Values estimated by a neural network for materials that may not exist (not simulated directly).

ML-r2SCAN+rVV10 run on LaReO4(SnO3) (P21/c), (001) surface finished: ionization energy = 8.37 eV
ML-r²SCAN run on YRh5 on GaAs(110) finished: interface energy = -0.71 J/m²
ML-r2SCAN with hybrid band edges run on amorphous magnesium metasilicate in contact with single-layer molybdenum disulfide (remark: a learned potential made the glass; this method failed a lab check) finished: electron barrier = 2.97 eV
ML-r2SCAN with hybrid band edges run on amorphous Y0.8Hf0.2O0.97N0.42 in contact with InGaP2 (remark: a learned potential made the glass; this method failed a lab check) finished: electron barrier = 1.29 eV
ML-r2SCAN+rVV10 run on amorphous La62Ba20Sr10Ca8 oxynitride with 58% N (remark: a learned potential made the glass) finished: density = 5.49 g/cm³
ML-r²SCAN run on tetragonal AcPtGa3(100) slab (I4mm) finished: surface energy = 1.08 J/m²
ML-r²SCAN run on tetragonal Ag3SnSb (P4/mmm) finished: shear modulus = 14.0 GPa
ML-r²SCAN run on hexagonal Ti (P6/mmm), Sb in dilute solid solution finished: heat of solution from its element = -1.33 eV
ML-r2SCAN+rVV10 run on monoclinic Ba3P2Te6 (Pm) finished: predicted band gap = 0.68 eV
ML-r²SCAN run on amorphous alumina with a crystalline Mo3IrN4 metal gate (remark: a learned potential made the glass; this method failed a lab check) finished: effective work function = 4.17 eV
ML-HSE06+SOC run on Zn0.9375Mg0.0625O/Ga0.125Al0.875N heterojunction on ZnO(10−10) (remark: this method failed a lab check) finished: electron barrier from the first layer into the second = 1.20 eV
ML-RPBE run on hexagonal AlAuSi(11-21) slab (P-62m) finished: adsorption energy of H by RPBE = -0.15 eV